Learned estimates of DFT results (not calculations).

ML-RPBE run on AgTi4Se8 (space group R-3m, no. 166), (21-31) face finished: Ead of O using RPBE = 0.21 eV
ML-r²SCAN+rVV10 with HSE06 band edges run on rubidium tetrafluoroaluminate (100) (P4/mbm) deposited on zinc aluminum telluride (100) (I-4) finished: valence-band edge of RbAlF4 above that of ZnAl2Te4 = -3.58 eV
ML-r²SCAN+rVV10 run on amorphous Al0.47C0.42H0.11 (density 2.261 g/cm³) (remark: a learned potential made the glass) finished: formation energy E_f = 0.09 eV atom⁻¹
ML-r²SCAN run on Y4Hf6Zr5Cu5 (space group C2/m) finished: formation energy per atom = -0.04 eV atom⁻¹
ML-r²SCAN run on ScRh4Zn8 (space group I4/mmm, no. 139) finished: shear modulus = 54 GPa
ML-r²SCAN run on Sm2Zn7In (space group P-4m2, no. 115) finished: shear modulus = 39.9 GPa
ML-r²SCAN run on Y5Sb4Se (space group Immm, no. 71) finished: shear modulus = 42.9 GPa
ML-r²SCAN with HSE06's shift run on amorphous Hf0.53Al0.28Ti0.19Ox (remark: a learned potential made the glass; this method failed a lab check) finished: predicted Tauc gap = 4.30 eV
an ML model of a dielectric-dependent hybrid + spin-orbit coupling run on bismuth scandate/Sr0.5Ca0.5ZrO3 heterojunction, coherently strained to (001)-oriented K0.5Na0.5TaO3 (remark: this method failed a lab check) finished: valence-band edge of BiScO3 above that of Sr0.5Ca0.5ZrO3 = 1.36 eV
ML-r²SCAN run on La12Mg10Ga2Ni (space group P-3m1, no. 164) finished: predicted bandgap = 0.00 eV
ML-r²SCAN run on Mg9Co3IrPt5 (space group I4/mmm, no. 139) finished: plasma frequency = 4.31 eV
ML-r²SCAN+rVV10 run on amorphous Se0.77Sb0.19As0.04 (remark: a learned potential made the glass) finished: density (d) = 4.77 g/cm3